Estimated by a model fitted to DFT

[ML-predicted r2SCAN] bixbyite Sc2O3, Ba_Sc with a neighbouring V_Sc in the -4 charge state: hopping barrier for long-range diffusion = 2.83 eV